ML estimates (not calculations).

Task: estimate the ML-r²SCAN result for Ca4PdAu (P4/mmm).
Answer: electrical resistivity times electron mean free path (ρ·λ) for transport along the best axis 22.4 ×10⁻¹⁶ Ω m²

Q: What does ML-r²SCAN give for monoclinic Hf2TeAs (P21/m)?
A: The electrical resistivity times electron mean free path (ρ·λ) for transport along the best axis is 17.6 ×10⁻¹⁶ Ω m².

Task: estimate the ML-r²SCAN result for Ba5Zn (Pmna).
Answer: electrical resistivity times electron mean free path (ρ·λ) for transport along the best axis 46.2 ×10⁻¹⁶ Ω m²

Task: estimate the ML-r²SCAN result for tetragonal Pr2AgGe (P4/mmm).
Answer: electrical resistivity times electron mean free path (ρ·λ) for transport along the best axis 16.9 ×10⁻¹⁶ Ω m²

Q: What does ML-r²SCAN+rVV10 give for monoclinic La6BiSe5 (C2/m)?
A: The electrical resistivity times electron mean free path (ρ·λ) for transport along the best axis is 19.3 ×10⁻¹⁶ Ω m².

Q: What does ML-r²SCAN give for tetragonal KZnSe2 (P4/mmm)?
A: The electrical resistivity times electron mean free path (ρ·λ) for transport along the best axis is 12.7 ×10⁻¹⁶ Ω m².

Q: What does ML-r²SCAN give for tetragonal La2Pd3SiGe4 (I4/mmm)?
A: The electrical resistivity times electron mean free path (ρ·λ) for transport along the best axis is 14.5 ×10⁻¹⁶ Ω m².

Q: What does ML-r²SCAN give for Sc2HfSnN (P4/mmm)?
A: The electrical resistivity times electron mean free path (ρ·λ) for transport along the best axis is 13.0 ×10⁻¹⁶ Ω m².